Calculated results with some random noise added

{"formula": "β-Ga2O3", "sg": "C2/m", "case": "Ga vacancy", "xc": "approximate HSE06", "remark": "the host may rearrange around v_Ga(-2); v_Ga can rearrange into a lower defect", "ε(-1/-2) above the valence band maximum [eV]": 2.05}
{"formula": "polar orthorhombic HfO2", "sg": "Pca21", "case": "Al on Hf's site next to Y on Hf's site", "xc": "approximate HSE06", "neutral binding energy [eV]": 1.55}
{"formula": "SiC", "sg": "P63mc", "case": "vacancy-mediated B diffusion, 4H, on Si's site, paired with a vacancy of Si, charge 0, unpaired electrons: 1", "xc": "approximate r2SCAN", "migration barrier (within the (0 0 1) plane) [eV]": 6.34}
{"formula": "Hf0.5Zr0.5O2 in hafnia's polar orthorhombic form, with Hf and Zr in alternate (001) planes", "case": "Al_Zr-W_Hf pair", "xc": "approximate HSE06", "remark": "some electrons of Al_Zr–W_Hf(-4) may be the host's own; some electrons of W_Hf(-6) may be the host's own; W_Hf(-6) may not be converged; the host may rearrange around W_Hf(-6)", "binding energy evaluated at the conduction band's bottom [eV]": -0.89}